Machine-learning estimates, not calculations

ML-estimated DFT-HSE06 gives the Fe–P complex (Fe_Si–P_Hf) in zircon-type HfSiO₄ (remark: shallow levels aren't counted) a transition level (3-/5-) above Ev of 6.53 eV.
estimated DFT-HSE06 gives La on Ga's site next to Y on Ga's site in wurtzite GaN [P63mc] (remark: shallow levels aren't counted) a donor level (1+/0) above Ev of 0.23 eV.
ML-estimated DFT-HSE06 gives Mo on Hf's site next to Sn on Hf's site in monoclinic HfO2 [P21/c] (remark: shallow levels aren't counted) a transition level (0/2-) above Ev of 4.49 eV.
estimated DFT-HSE06 gives Ga on Si's site next to P on Si's site in beta-Si3N4 [P63/m] an E_bind for (Ga_Si-P_Si)¹⁺ from Ga_Si⁰ + P_Si¹⁺ (positive = bound) of 0.27 eV.
ML-predicted DFT-HSE06 predicts that Mg on Si's site next to Sr on Si's site in Si2N2O [Cmc21] (remark: shallow levels aren't counted) has a double acceptor level (1-/2-) above Ev of 2.47 eV.
estimated DFT-r2SCAN gives Sbᵢ migration in bixbyite Sc₂O₃ (charge state -1) a migration barrier of 1.2 eV.
estimated DFT-HSE06 gives the Cd–F complex (Cd_Al–F_O) in θ-Al₂O₃ [C2/m] an E_bind for EF at midgap (positive = bound) of 1.06 eV.
surrogate DFT-r2SCAN predicts that Co migration by the interstitial mechanism in ZnO [P63mc] (wurtzite, charge +1) has a migration barrier of 0.77 eV.
ML-DFT-HSE06 predicts that the Li–Y complex (Li_Be–Y_Be) in wurtzite BeO [P6₃mc] (remark: shallow levels aren't counted) has a transition level (0/2-) above Ev of 8.67 eV.
surrogate DFT-HSE06 predicts that the Pt–S complex (Pt_Si–S_Si) in zinc-blende SiGe [F-43m] (ordered alloy) (remark: shallow levels aren't counted) has an acceptor level (0/1-) above Ev of 0.94 eV.
surrogate DFT-r2SCAN gives the Ba–vacancy pair moving on the Ca sublattice in fluorite-type CaF₂ (charge state -2) a migration barrier of 2.62 eV.
surrogate DFT-HSE06 gives the Ba–Be complex (Ba_B–Be_B) in h-BN an E_bind for (Ba_B-Be_B)¹⁻ from Ba_B⁰ + Be_B¹⁻ (positive = bound) of 0.71 eV.